Values estimated by a neural network for known or invented materials (not first-principles results)

1. Zn0.125Cd0.875S0.5Te0.5/Al0.375Ga0.625As0.25Sb0.75 interface, strained to InAs (001): ML-HSE06 + SOC (remark: this method failed a lab check) hole barrier from Zn0.125Cd0.875S0.5Te0.5 into Al0.375Ga0.625As0.25Sb0.75 -0.90 eV
2. AlAs/AlAs1−xPx (x = 0.4375) interface, strained to GaP (001): ML-HSE06 + SOC (remark: this method failed a lab check) hole barrier from AlAs into AlAs0.5625P0.4375 0.28 eV
3. Zn0.375Cd0.625Se/In0.625Al0.375As on In0.625Al0.375As(110): ML-HSE06 + SOC (remark: this method failed a lab check) hole barrier from Zn0.375Cd0.625Se into In0.625Al0.375As -0.70 eV
4. AlxGa1−xAs (x = 0.9375)/InxGa1−xSb (x = 0.0625) interface, strained to InP (001): ML-HSE06 + SOC (remark: this method failed a lab check) hole barrier from Al0.9375Ga0.0625As into In0.0625Ga0.9375Sb -1.27 eV
5. Mo/InP on InP(001): ML-HSE06 + SOC (remark: this method failed a lab check) hole barrier from Mo into InP 0.00 eV
6. In0.375Ga0.625As0.4375Sb0.5625/AlAs0.375Sb0.625 on GaSb(001): ML-HSE06 + SOC (remark: this method failed a lab check) hole barrier from In0.375Ga0.625As0.4375Sb0.5625 into AlAs0.375Sb0.625 0.36 eV
7. AlAs1−xPx (x = 0.5625)/In0.1875Ga0.8125As0.875Sb0.125 interface, strained to In0.25Al0.75P (110): ML-HSE06 + SOC (remark: this method failed a lab check) hole barrier from AlAs0.4375P0.5625 into In0.1875Ga0.8125As0.875Sb0.125 -1.28 eV
8. InAs1−xPx (x = 0.4375)/In0.5625Al0.0625Ga0.375As0.5Sb0.5 interface, strained to In0.5Al0.5As0.5625P0.4375 (001): ML-HSE06 + SOC (remark: this method failed a lab check) hole barrier from InAs0.5625P0.4375 into In0.5625Al0.0625Ga0.375As0.5Sb0.5 -0.68 eV
9. GaAs0.25P0.75/InN on InP(001): ML-HSE06 + SOC (remark: this method failed a lab check) hole barrier from GaAs0.25P0.75 into InN 0.11 eV
10. Ge/InAs0.6875P0.3125 on Ge(001): ML-HSE06 + SOC (remark: this method failed a lab check) hole barrier from Ge into InAs0.6875P0.3125 0.35 eV
11. In0.25Al0.4375Ga0.3125N/InxAl1−xN (x = 0.125) interface, strained to GaN (10−10): ML-HSE06 + SOC (remark: this method failed a lab check) hole barrier from In0.25Al0.4375Ga0.3125N into In0.125Al0.875N 0.34 eV
12. Ge/ZnxMg1−xSe (x = 0.125) interface, strained to GaAs (001): ML-HSE06 + SOC (remark: this method failed a lab check) hole barrier from Ge into Zn0.125Mg0.875Se 2.14 eV
13. AlAs1−xSbx (x = 0.5625)/In0.875Ga0.125As0.9375P0.0625 interface, strained to InP (001): ML-HSE06 + SOC (remark: this method failed a lab check) hole barrier from AlAs0.4375Sb0.5625 into In0.875Ga0.125As0.9375P0.0625 -0.03 eV
14. In0.75Ga0.25As0.8125P0.1875/Al0.5Ga0.5As0.375Sb0.625 on In0.875Al0.125P(110): ML-HSE06 + SOC (remark: this method failed a lab check) hole barrier from In0.75Ga0.25As0.8125P0.1875 into Al0.5Ga0.5As0.375Sb0.625 -0.35 eV
15. GaSb/In0.0625Al0.375Ga0.5625As0.1875Sb0.8125 on InAs(001): ML-HSE06 + SOC (remark: this method failed a lab check) hole barrier from GaSb into In0.0625Al0.375Ga0.5625As0.1875Sb0.8125 0.25 eV
16. ZnxCd1−xSe (x = 0.3125)/In0.5625Al0.4375As0.8125Sb0.1875 interface, strained to GaSb (110): ML-HSE06 + SOC (remark: this method failed a lab check) hole barrier from Zn0.3125Cd0.6875Se into In0.5625Al0.4375As0.8125Sb0.1875 -0.87 eV